Estimated by a model fitted to DFT

According to estimated HSE06, the 1NN complex of the F-on-O substitution with substitutional Si on the Zn site in wurtzite ZnO has a binding energy of the neutral pair of -1.35 eV.
According to ML-predicted HSE06, a vacancy of Ga next to interstitial Ni in hexagonal GaN has a binding energy (positive if they attract) (v_Ga(0) + Ni_i(+1) → v_Ga–Ni_i(+1)) of 2.88 eV.
According to ML-HSE06, substitutional Sr on the Si sublattice next to a Li_i interstitial in α-quartz SiO2 has a binding energy (positive if they attract) (Sr_Si(0) + Li_i(+1) → Sr_Si–Li_i(+1)) of 1.22 eV.
According to ML-estimated HSE06, an In substitutional complexed with interstitial vanadium in diamond cubic Si (Fd-3m, cubic) has a binding energy (positive if they attract) (In_Si(-1) + vanadium_i(+1) → In_Si–vanadium_i(0)) of 0.7 eV.
At the surrogate HSE06 level, interstitial Na beside a Cd atom occupying a C site in β-SiC shows a binding energy (positive if they attract) (Cd_C(-1) + Na_i(+1) → Cd_C–Na_i(0)) of 1.13 eV.
According to ML-estimated HSE06, silicon on the gallium site next to a beryllium interstitial in β-Ga2O3 (C2/m) has a binding energy associated with Si_Ga(+1) + Be_i(+2) → Si_Ga–Be_i(+3) of -0.59 eV.
At the ML-predicted HSE06 level, a single Sc atom replacing Ga as a nearest neighbour of substitutional Sn on the Ga site in InGaZnO4 (P2/m) (an ordered alloy) shows a complex binding energy, Sc_Ga(0) + Sn_Ga(+1) → Sc_Ga–Sn_Ga(+1) of 0.04 eV.
At the ML-estimated HSE06 level, interstitial Mn and one Ti atom in place of a host Hf atom on neighbouring sites in monoclinic HfO2 shows a pair binding energy (Ti_Hf(0) + Mn_i(+2) → Ti_Hf–Mn_i(+2)) of 0.52 eV.
According to ML-estimated HSE06, a C interstitial beside a Be atom at an interstitial site in diamond-cubic Ge (Fd-3m) has a charge-conserving binding energy for Be_i(0) + C_i(0) → Be_i–C_i(0) of 1.95 eV.
At the ML-estimated HSE06 level, a complex of a Lu atom occupying a Zr site and a Sn atom occupying a Zr site in ZrSiO4 (I41/amd) shows a binding energy of the complex formed via Lu_Zr(0) + Sn_Zr(+1) → Lu_Zr–Sn_Zr(+1) of 0.07 eV.
At the ML-HSE06 level, Cd on Ge's site next to W on Ge's site in rutile GeO2 (P42/mnm) shows a neutral binding energy of 5.88 eV.
At the ML-predicted HSE06 level, a nearest-neighbor pair of substitutional antimony on the aluminum sublattice and calcium substituting for aluminum in alpha-Al2O3 (R-3c) shows a complex binding energy, Ca_Al(-1) + Sb_Al(+2) → Ca_Al–Sb_Al(+1) of 1.12 eV.
At the ML-predicted HSE06 level, the La-on-Al substitution in the first coordination shell of a single Si atom replacing N in wurtzite AlN (P63mc) shows a defect-pair binding energy for La_Al(0) + Si_N(+1) → La_Al–Si_N(+1) of 0.71 eV.
At the ML-predicted HSE06 level, a single O atom replacing N immediately neighbouring the Li_B substitutional defect in h-BN (P63/mmc) shows a binding energy at E_F = the conduction band's bottom of 3.63 eV.
According to ML-estimated HSE06, Al on In's site next to interstitial H in c-In2O3 has a binding energy (positive if they attract) (Al_In(0) + H_i(+1) → Al_In–H_i(+1)) of 0.23 eV.
At the surrogate HSE06 level, Al on Si's site next to interstitial vanadium (V, which isn't a vacancy) in Si2N2O (Cmc21) shows an association energy ($\mathrm{Al_{Si}}$[−] + $\mathrm{vanadium_{i}}$[2+] -> ($\mathrm{Al_{Si}}$-$\mathrm{vanadium_{i}}$)[+], isolated defects minus complex) of 1.98 eV.